# Properties predicted by machine learning (not first-principles results)

crystal; method; remark; unrelaxed W_ad [J/m²]
amorphous HfSiO4 with a Pb metal gate; ML-r²SCAN; a learned potential made the glass; 0.15
amorphous HfO2 with a Ca3Ir metal gate, interfacial oxygen 2 nm⁻²; ML-r²SCAN; a learned potential made the glass; 2.95
amorphous Al2O3 with a Lu3Ti metal gate; ML-r²SCAN; a learned potential made the glass; 4.28
amorphous ZrO2 with a crystalline Ti3Cd metal gate, interfacial oxygen 2 nm⁻²; ML-r²SCAN; a learned potential made the glass; 4.19
amorphous Al2O3 with a largely disordered Ni3Hf metal gate, interfacial oxygen 4.5 nm⁻²; ML-r²SCAN; a learned potential made the glass; 3.30
amorphous ZrO2 with a crystalline W3Ta metal gate, interfacial oxygen 4.5 nm⁻²; ML-r²SCAN; a learned potential made the glass; 3.53
amorphous SiO2 with a Pt3Si metal gate; ML-r²SCAN; a learned potential made the glass; 0.35
amorphous Al2O3 with a crystalline HfTaN2 metal gate, interfacial oxygen 4.5 nm⁻²; ML-r²SCAN; a learned potential made the glass; 4.54